MgTa2O6 (Pbcn), Mg and Ta on each other's sites, charge: 0 | ML-r²SCAN | formation energy of a pair of neighbouring anti-site defects 1.5 eV